Estimated by a model fitted to DFT

## monoclinic ZrO2, single Co interstitial adjacent to Zr substituting for O
ML-predicted HSE06 results
remark: shallow levels aren't counted
thermodynamic charge transition level (+6/+5) from the valence band: 1.89 eV

## Hf0.5Zr0.5O2 in hafnia's polar orthorhombic form, with Hf and Zr in alternate (001) planes, B_Zr-V_O pair
surrogate HSE06 results
remark: shallow levels aren't counted
ε(-3/-4) − E_V: 5.3 eV

## monoclinic HfO2, nearest-neighbour pair of the Cu interstitial and an extra Cu atom between lattice sites
ML-estimated HSE06 results
remark: shallow levels aren't counted
E(+3/+2) − E_VBM: 2.18 eV

## rutile titania, defect pair of interstitial vanadium and interstitial fluorine
ML-estimated HSE06 results
remark: shallow levels aren't counted
(0/-1) charge transition level above the VBM: 3.07 eV

## wurtzite GaN, 1NN complex of S occupying one N site with Si on the N sublattice
ML-HSE06 results
remark: shallow levels aren't counted
E(+2/+1) − E_VBM: 0.85 eV

## hafnon (HfSiO4), vacant oxygen site beside germanium in place of one silicon atom
ML-estimated HSE06 results
remark: shallow levels aren't counted
location of ε(+2/0) above the valence band edge: 2.81 eV

## 2H-WSe2, extra, interstitial C atom beside a C_i interstitial
ML-predicted HSE06 results
remark: shallow levels aren't counted
transition level for +1/0 relative to the VBM: 0.66 eV

## α-Al2O3, single Cd atom replacing Al and the P-on-O substitution side by side
ML-predicted HSE06 results
remark: shallow levels aren't counted
transition level above valence band (+5/+4): 0.12 eV

## wurtzite ZnO, complex of Ta replacing a Zn atom and a C atom at an interstitial site
ML-HSE06 results
remark: shallow levels aren't counted
position of the +3/+2 level above the VBM: 1.43 eV

## 4H-SiC, Pd_Si-Mn_i pair
ML-HSE06 results
remark: shallow levels aren't counted
transition level for 0/-1 relative to the VBM: 2.22 eV

## diamond cubic Si, germanium on the silicon site paired with platinum in place of one silicon atom
estimated HSE06 results
remark: shallow levels aren't counted
thermodynamic charge transition level (0/-1) from the valence band: 0.93 eV

## wurtzite AlN, Co at an interstitial site paired with one Sc atom in place of a host Al atom at nearest-neighbour distance
ML-predicted HSE06 results
remark: shallow levels aren't counted
+1/0 charge-state transition energy above the VBM: 4.32 eV

## β-Ga2O3, first-neighbour pair formed by one Ti atom in place of a host Ga atom and substitutional Mo on the Ga site
ML-predicted HSE06 results
remark: shallow levels aren't counted
(+1/0) level measured from the valence band maximum: 3.53 eV

## α-quartz SiO2, Al on Si's site next to a vacancy of Si
estimated HSE06 results
remark: shallow levels aren't counted
ε(-4/-5) referenced to the valence band edge: 6.27 eV

## β-Si3N4 in P63/m, As occupying one Si site with one O atom in an interstitial position as its nearest neighbour
surrogate HSE06 results
remark: shallow levels aren't counted
thermodynamic 0/-1 level above the valence band: 1.53 eV

## cubic BN, complex of Zr substituting for B and the Sb-on-B substitution at nearest-neighbour separation
ML-predicted HSE06 results
remark: shallow levels aren't counted
thermodynamic charge transition level (+3/+2) from the valence band: 2.82 eV